In0.875Ga0.125As0.5Sb0.5/In0.625Ga0.375As0.625Sb0.375 heterojunction grown on GaSb(001) | ML-HSE06+SOC (remark: this method failed a lab check) | conduction-band edge of In0.625Ga0.375As0.625Sb0.375 above that of In0.875Ga0.125As0.5Sb0.5: -0.07 eV
HgSe/CdS1−xTex (x = 0.1875) heterojunction grown on In0.375Al0.625As(001) | ML-HSE06+SOC (remark: this method failed a lab check) | conduction-band edge of CdS0.8125Te0.1875 above that of HgSe: 0.98 eV
InxGa1−xAs (x = 0.9375)/In0.4375Ga0.5625As0.0625P0.4375Sb0.5 heterojunction grown on AlSb(001) | ML-HSE06+SOC (remark: this method failed a lab check) | conduction-band edge of In0.4375Ga0.5625As0.0625P0.4375Sb0.5 above that of In0.9375Ga0.0625As: 0.54 eV
In0.625Ga0.375As/In0.625Al0.375As on CdS(001) | ML-HSE06+SOC (remark: this method failed a lab check) | conduction-band edge of In0.625Al0.375As above that of In0.625Ga0.375As: 0.42 eV
In0.25Ga0.75P/Al0.875Ga0.125As0.625P0.375 on GaAs(001) | ML-HSE06+SOC (remark: this method failed a lab check) | conduction-band edge of Al0.875Ga0.125As0.625P0.375 above that of In0.25Ga0.75P: -0.24 eV
Hg0.125Cd0.875S0.875Se0.125/In0.875Al0.125As0.1875P0.8125 heterojunction grown on InP(001) | ML-HSE06+SOC (remark: this method failed a lab check) | conduction-band edge of In0.875Al0.125As0.1875P0.8125 above that of Hg0.125Cd0.875S0.875Se0.125: 0.45 eV
In0.5625Ga0.4375As0.25Sb0.75/In0.25Al0.75As0.125P0.875 heterojunction grown on AlAs0.375Sb0.625(001) | ML-HSE06+SOC (remark: this method failed a lab check) | conduction-band edge of In0.25Al0.75As0.125P0.875 above that of In0.5625Ga0.4375As0.25Sb0.75: 0.09 eV
AlxGa1−xP (x = 0.9375)/In0.625Ga0.375As0.125P0.875 heterojunction grown on InP(001) | ML-HSE06+SOC (remark: this method failed a lab check) | conduction-band edge of In0.625Ga0.375As0.125P0.875 above that of Al0.9375Ga0.0625P: 0.07 eV